Neural-network predictions for known or invented materials (not calculations)

| Formula | Space group | System | Theory | Migration energy barrier [eV] |
|---|---|---|---|---|
| Eu₂LuS₃ | P3̄m1 | S vacancy diffusion, path: the easiest | ML-r2SCAN on a learned potential's paths | 2.22 |
| Ca₂Ti₇S₁₆ | R3̄ | Ca vacancy diffusion, ion charge: 2, path: the easiest | ML-r2SCAN on a learned potential's paths | 0.90 |
| InIrAl₂ | P2₁/c | In vacancy diffusion, path: the easiest | ML-HSE06 on a learned potential's paths | 1.23 |
| Ge | P6₃/mmc | Ge vacancy diffusion, path: the easiest | ML-r2SCAN on a learned potential's paths | 0.35 |
| SnNp₂Te₄ | P2/m | Te vacancy diffusion, path: the easiest | ML-r2SCAN+rVV10 on a learned potential's paths | 1.08 |
| KBaYSi₂O₇ | P2₁/c | O vacancy diffusion, ion charge: -2, path: the easiest | ML-HSE06 on a learned potential's paths | 0.60 |
| ordered K₁.₅Na₀.₅Ge₂O₃ | R3 | K hopping between interstitial positions, ion charge: 2, path: the easiest | ML-HSE06 on a learned potential's paths | 0.26 |
| TaSe₃ | P2₁/m | Se vacancy diffusion, path: the easiest | ML-HSE06 on a learned potential's paths | 1.04 |
| CaSi2O5 | C2/c | Ca migration by the vacancy mechanism, charge: 2, path: the easiest | ML-r2SCAN on a learned potential's paths | 3.35 |
| Y₂MgSb₄ | P4̄m2 | Y hopping between interstitial positions, path: the easiest | ML-r2SCAN on a learned potential's paths | 0.86 |
| Ba₃Sc₂O₅Te | P4/mmm | Ba hopping between interstitial positions, ion charge: 2, path: the easiest | ML-r2SCAN on a learned potential's paths | 0.26 |
| Sc₂Zr₂O₇ | Fd3̄m | Sc vacancy diffusion, ion charge: 3, path: the easiest | ML-HSE06 on a learned potential's paths | 1.85 |
| BiAlWO₆ | Pna2₁ | O vacancy diffusion, ion charge: -2, path: the easiest | ML-r2SCAN+rVV10 on a learned potential's paths | 1.03 |
| LaPt4Sn12 | Im-3 | Sn migration by the interstitial mechanism, path: the easiest | ML-r2SCAN on a learned potential's paths | 0.44 |
| La7ScO12 | C2/c | O migration by the vacancy mechanism, charge: -2, path: the easiest | ML-r2SCAN on a learned potential's paths | 0.75 |
| Ba₄PuN₅ | I4 | N vacancy diffusion, ion charge: -3, path: the easiest | ML-HSE06 on a learned potential's paths | 1.11 |